Machine-learning estimates, not calculations

ML-HSE06 run on diamond cubic Si [Fd-3m], Al on a lattice site paired with Au on a lattice site (remark: shallow levels aren't counted) finished: transition level ε(0/1−) measured from the VBM = 0.61 eV
ML-estimated r2SCAN run on Al [Fm-3m], O migration by the interstitial mechanism, fcc finished: migration barrier = 1.05 eV
ML-estimated HSE06 run on m-ZrO2, Sr at the Zr position paired with a Cl interstitial defect finished: pairing energy (positive if bound) for Sr_Zr^{×} + Cl_i^{•} ⇌ (Sr_Zr–Cl_i)^{•} = 1.08 eV
ML-predicted HSE06 run on wurtzite AlN, Se at the N position paired with a C interstitial defect (remark: shallow levels aren't counted) finished: transition level ε(5+/3+) measured from the VBM = 0.28 eV
ML-estimated HSE06 run on wurtzite GaN [P63mc], In at the Ga position paired with a C interstitial defect finished: pairing energy (positive if bound) for In_Ga^{×} + C_i′ ⇌ (In_Ga–C_i)′ = 0.07 eV
ML-HSE06 run on HfZrO4 [Pc], Ga on Zr's site next to Zn on Zr's site, an ordered alloy finished: pairing energy (positive if bound) for Fermi level at the host's own trapped hole's level = 0.73 eV
ML-HSE06 run on θ-Al2O3, F at the O position paired with a Fe interstitial defect (remark: shallow levels aren't counted) finished: transition level ε(1+/1−) measured from the VBM = 5.77 eV
surrogate HSE06 run on beta-Si3N4, Ti at the Si position paired with Ti at the Si position finished: pairing energy (positive if bound) for neutral defects = 0.09 eV
surrogate HSE06 run on zinc-blende GaP, vacancy-mediated Zr diffusion on the Ga sublattice, 2- charge state finished: migration barrier = 2.19 eV
ML-predicted r2SCAN run on zinc-blende ZnS, migration of the Sb interstitial, 3+ charge state finished: migration barrier = 1.21 eV
ML-predicted HSE06 run on zinc-blende GaAs, Cd at the Ga position paired with a Mn interstitial defect finished: pairing energy (positive if bound) for neutral defects = 1.39 eV
ML-estimated HSE06 run on 4H-SiC [P63mc], Cl at the Si position paired with a vanadium interstitial defect (remark: shallow levels aren't counted) finished: transition level ε(1+/0) measured from the VBM = 1.74 eV